Estimated by a model fitted to DFT

| Crystal | Symmetry | Case | Functional | Remark | Result |
|---|---|---|---|---|---|
| 4H-SiC | P63mc | S on C's site next to Sb on Si's site | ML-HSE06 | - | binding energy of the complex (positive means attraction) for n-type limit, EF = Ec 0.65 eV |
| tetragonal ZrO2 | - | Pd_i diffusion, q = 0 | ML-predicted r²SCAN | - | migration barrier 1.23 eV |
| alpha-Al2O3 | R-3c, rhombohedral | F interstitial adjacent to a P substitutional on O (F_i–P_O) | surrogate HSE06 | shallow levels aren't counted | (2+/+) double donor level above the valence band 2.67 eV |
| o-HfO2 | Pca21, orthorhombic | H interstitial adjacent to a Zr substitutional on Hf (H_i–Zr_Hf) | ML-estimated HSE06 | - | binding energy of the complex (positive means attraction) for Zr_Hf^× + H_i′ → (Zr_Hf-H_i)′ 0.11 eV |
| GaP | - | O interstitial adjacent to a W substitutional on Ga (O_i–W_Ga) | ML-predicted HSE06 | - | binding energy of the complex (positive means attraction) for W_Ga^• + O_i^× → (W_Ga-O_i)^• 0.3 eV |
| wurtzite BeO | - | Ge_i diffusion, q = +2 | ML-estimated r²SCAN | - | migration barrier 1.67 eV |
| β-Ga2O3 | - | Hf substitutional on Ga adjacent to a Fe substitutional on Ga (Hf_Ga–Fe_Ga) | ML-HSE06 | shallow levels aren't counted | (+/0) donor level above the valence band 3.24 eV |
| InGaZnO4 | P2/m | N on O's site next to Zr on Zn's site, an ordered alloy | surrogate HSE06 | - | binding energy of the complex (positive means attraction) for N_O^× + Zr_Zn^•• → (N_O-Zr_Zn)^•• -0.17 eV |